Machine-learning estimates, not calculations

formula; method; remark; work of separation [J/m²]
P63/mmc Hf(10-10) on Pnma TcP3(100); ML-r²SCAN+rVV10; this method failed a lab check: work of separation; 4.96
orthorhombic Cu3Sn (001) covered by cubic Cu (100); ML-r²SCAN+rVV10; -; 2.47
orthorhombic Cs2Se3 (010) covered by cubic Cu3TaSe4 (100); ML-r²SCAN+rVV10; -; 0.7
cubic BN (110) covered by cubic Cs2GeF6 (110); ML-r²SCAN+rVV10; -; 0.38
hexagonal MoN (11-20) covered by orthorhombic YSi (010); ML-r²SCAN+rVV10; -; 2.68
monoclinic Ba2TiO4 (010) covered by cubic HfO2 (111); ML-r²SCAN+rVV10; -; 1
rhombohedral RbLaSe2 (0001) covered by orthorhombic Cu3PSe4 (010); ML-r²SCAN+rVV10; -; 0.28
tetragonal TaAs (001) covered by cubic HfW2 (100); ML-r²SCAN+rVV10; -; 4.88
Fd-3m HfW2(100) on Cmcm Sr2Ta2O7(010); ML-r²SCAN+rVV10; this method failed a lab check: work of separation; 1.66
orthorhombic LaBO3 (011) covered by tetragonal TiAl (101); ML-r²SCAN+rVV10; this method failed a lab check: work of separation; 1.03
tetragonal CuAu (110) covered by tetragonal TiH2 (101); ML-r²SCAN+rVV10; -; 2.15
Fddd TiGe2(010) on P63mc GaN(11-20); ML-r²SCAN+rVV10; this method failed a lab check: work of separation; 1.57
Cmcm ScSi(111) on Pm-3m HoRh(111); ML-r²SCAN+rVV10; -; 3.03
tetragonal HfO2 (100) covered by orthorhombic BaCeO3 (001); ML-r²SCAN+rVV10; -; 2.36
Pm-3m HoTl(110) on P-3m1 MgO2H2(0001); ML-r²SCAN+rVV10; this method failed a lab check: work of separation; 0.71
orthorhombic MgSiN2 (010) covered by hexagonal ScB2 (11-20); ML-r²SCAN+rVV10; this method failed a lab check: work of separation; 2.43
cubic KMgH3 (110) covered by tetragonal MnO2 (110); ML-r²SCAN+rVV10; -; 1.53
Cmcm CrB(111) on R-3m RbHoS2(10-11); ML-r²SCAN+rVV10; this method failed a lab check: work of separation; 0.87
cubic NiMnSb (111) covered by tetragonal W2B (211); ML-r²SCAN+rVV10; -; 3.87
cubic MnO (100) covered by monoclinic TaON (100); ML-r²SCAN+rVV10; -; 0.99
cubic C (110) covered by orthorhombic TiGe2 (111); ML-r²SCAN+rVV10; this method failed a lab check: work of separation; 3.04
cubic VTc (100) covered by tetragonal MnPd (001); ML-r²SCAN+rVV10; -; 4.78
Hf(0001) on LaScO3(100) (orthorhombic perovskite structure); ML-r²SCAN+rVV10; this method failed a lab check: a work of adhesion's change between two substrates; 2.19
orthorhombic MoGe2 (001) covered by trigonal Ni2In3 (01-11); ML-r²SCAN+rVV10; -; 2.59